Estimates, from a fitted model

Columns: ML-estimated atomic volume [Å³]; ML-estimated thermal conductivity [W m⁻¹ K⁻¹]; ML-estimated polycrystalline bulk modulus [gigapascals]
Cs4CdSe3O (space group P21, #4), 36.7, 0.417, 17
potassium magnesium aluminum fluoride (K2MgAlF7), 13.14, 3.08, 64
H10Cl2S2O2F18, 12.04, 0.83, 10
Li4Be3V3ClO12, 12.00, 3.66, 61
SrTl8Co6Br2Cl20, 26.4, 0.58, 24
Nb3Te10Br3, 29.9, 1.25, 29
Gd2WPd2, 20.9, 12.3, 100
CsTcBrO4F, 20.9, 0.94, 14